Throughout this document, values are a machine-learned model's estimates of what the named functional would produce, not calculations or measurements. Some random noise has been added.

When a monovacancy with one In substituted in its first shell in diamond-cubic Ge with one Ni atom in an interstitial position attached is treated with ML-predicted HSE06, the trap binding energy (last interstitial only, all species neutral, positive if trapped) is about 2.78 eV.
For NbSi2 (CrSi2 type) on Ge(110) with one As atom in place of a host Ge atom at the interface (remark: an idealized interface), the interface segregation energy (lowest-energy interface site minus semiconductor bulk site) expected from ML-predicted r2SCAN is -1.1 eV.
The value we adopt for the ML-predicted r2SCAN+rVV10 relaxed separation work of Pt3Sn(111) in contact with CaF2(111) across an interface containing 3.4 atoms/nm² of Cl (remark: this method failed a lab check: a work of adhesion's change between two substrates) is 0.3 J m⁻².
We consider Ni(001) on RuO2(110) with 3.8 atoms/nm² of Si where the two meet (remark: not checked against measurements), for which the ML-predicted r2SCAN relaxed adhesion energy (work per area to split the interface, minimized over which surface keeps the impurity) is about 1.9 J m⁻².
If you need the binding energy Eb (energy cost of separating the pair) for neutral defects for the F–Zr complex (F_O–Zr_Ti) in tetragonal strontium titanium trioxide, ML-predicted HSE06 gives 0.8 eV.
If you need the binding energy (positive if they attract) (between neutral defects) for the $\mathrm{Fe_{Si}}$-$\mathrm{O_{Si}}$ associate in Si-I, ML-predicted HSE06 gives about 1.8 eV.
The entry for Mo-ended Mo3Si(001) coated with Ag(111), with C at 4.2 atoms per nm² at the boundary (remark: this method has passed no lab check, and failed one on pairs that react) records the ML-predicted r2SCAN+rVV10 film-substrate work of separation (including relaxation, with the impurity remaining on the surface where it is more stable) as about 1.9 J m⁻².
Within ML-predicted HSE06, the interstitial trapping energy for one Ag atom in an interstitial position trapped by the GaV cluster in diamond-cubic Ge (remark: all defects neutral) comes to 3.4 eV.
